# Predictions of a model fitted to DFT for real and hypothetical materials (not simulated directly)

crystal & space group & system & theory & remark & ionisation energy [eV] \\
\hline
CoAsO$_{3}$F·3H$_{2}$O & P-1 & (010) facet, from the bulk band edges & ML-HSE06 hybrid DFT & - & 6.88 \\
Ruddlesden–Popper SrLa$_{2}$Fe$_{2}$O$_{7}$ & I4/mmm & (110) facet, from the bulk band edges & ML-r2SCAN+U & - & 5.54 \\
LaCu$_{3}$Gd$_{4}$O$_{12}$ & Im-3 & (100) facet, from the bulk band edges & ML-HSE06 hybrid DFT & - & 6.32 \\
CaSrSnO$_{4}$ & Imma & (110) facet, from the bulk band edges & ML-HSE06 hybrid DFT & - & 5.63 \\
BaIn$_{2}$CrF$_{8}$ & P-1 & (10-1) facet, from the bulk band edges & ML-HSE06 hybrid DFT & - & 5.41 \\
Cs$_{4}$Ru$_{2}$OI$_{10}$ & I4/mmm & (103) facet, from the bulk band edges & ML-r2SCAN+rVV10 & - & 5.33 \\
GaNbO$_{4}$ (gallium niobate) & P2/c & (111) facet, from the bulk band edges & ML-HSE06 hybrid DFT & - & 8.55 \\
RbTaOBr$_{4}$ & C2 & (101) facet, from the bulk band edges & ML-HSE06 hybrid DFT & - & 7.56 \\
K$_{3}$GaSe$_{3}$ & P4$_{2}$/m & (112) facet, from the bulk band edges & ML-r2SCAN meta-GGA & - & 3.99 \\
NdAgTe2 & P-421m & (201) surface, from the bulk band edges & ML-HSE06 hybrid DFT & 4f levels left out & 5.23 \\
Sr$_{3}$Fe$_{3}$N$_{5}$ & P-1 & (010) facet, from the bulk band edges & ML-HSE06 hybrid DFT & - & 2.80 \\
Cs3CaH5 & I4/mcm & (112) surface, from the bulk band edges & ML-HSE06 hybrid DFT & - & 3.44 \\
Ca$_{2}$Bi$_{2}$O$_{2}$S$_{3}$ & C2/m & (001) facet, from the bulk band edges & ML-r2SCAN meta-GGA & - & 5.05 \\
Zn2P2O7 & C2/m & (11-1) surface, from the bulk band edges & ML-r2SCAN meta-GGA & - & 8.77 \\
ZnO (zinc oxide) & Fm-3m & (210) facet, from the bulk band edges & ML-HSE06 hybrid DFT & - & 6.28 \\
PtSnO$_{4}$ & P-42$_{1}$m & (101) facet, from the bulk band edges & ML-HSE06 hybrid DFT & - & 7.65 \\
LaTiSbO$_{6}$ & P-31c & (10-12) facet, from the bulk band edges & ML-HSE06 hybrid DFT & - & 8.30 \\
Zn$_{3}$CrN$_{4}$ & Pmn2$_{1}$ & (110) facet, from the bulk band edges & ML-r2SCAN meta-GGA & - & 5.32 \\
NaPF$_{6}$ (sodium hexafluorophosphate) & R-3 & (10-14) facet, from the bulk band edges & ML-r2SCAN meta-GGA & - & 10.16 \\
LaI3 & R-3 & (10-11) surface, from the bulk band edges & ML-HSE06 hybrid DFT & - & 7.29 \\
Ca2V3O8 & C2/m & (001) surface, from the bulk band edges & ML-HSE06 hybrid DFT & - & 4.32 \\
Na$_{2}$Sc$_{2}$ZrS$_{6}$ & Cc & (10-1) facet, from the bulk band edges & ML-r2SCAN meta-GGA & - & 5.70 \\
YBr$_{3}$ (yttrium bromide) & P6/mmm & (10-10) facet, from the bulk band edges & ML-HSE06 hybrid DFT & - & 7.91 \\
Ag$_{3}$Ge$_{2}$Si$_{3}$P$_{6}$ & I-43m & (100) facet, from the bulk band edges & ML-HSE06 hybrid DFT & - & 4.87 \\
Cu$_{2}$AlCrO$_{4}$ & P-3m1 & (0001) facet, from the bulk band edges & ML-r2SCAN+U & - & 4.39 \\
MgCo4O7 & C2/c & (110) surface, from the bulk band edges & ML-HSE06 hybrid DFT & - & 7.13 \\
Al(SeH)Se & Pm & (011) facet, from the bulk band edges & ML-HSE06 hybrid DFT & - & 6.49 \\
UPr2Se5 (001) & Pnma & from the bulk band edges & ML-r2SCAN+rVV10 & 4f levels left out & 5.04 \\
SnCl$_{2}$·H$_{2}$Ag & Pnma & (001) facet, from the bulk band edges & ML-HSE06 hybrid DFT & - & 6.60 \\
Y$_{2}$O(TeO$_{3}$)$_{2}$ & P4$_{2}$/ncm & (102) facet, from the bulk band edges & ML-r2SCAN meta-GGA & - & 5.99 \\
SrCaZnSbP & Cmc2$_{1}$ & (130) facet, from the bulk band edges & ML-r2SCAN+rVV10 & - & 3.23 \\
WAsS & P21/c & (100) surface, from the bulk band edges & ML-r2SCAN meta-GGA & - & 5.27 \\